Q: What does ML-r2SCAN+rVV10 give for Ir3Ni8 (R-3)?
A: The bulk elastic modulus is 260 GPa.

Q: What does ML-r²SCAN give for Sr8Mn2PtN8 (C2/m)?
A: The bulk elastic modulus is 69 GPa.

Q: What does ML-r2SCAN+rVV10 give for NiSN2 (P-4m2)?
A: The bulk elastic modulus is 80 GPa.

Task: estimate the ML-r2SCAN+U result for Rb2NaUCl6 (Fm-3m).
Answer: bulk elastic modulus 22 GPa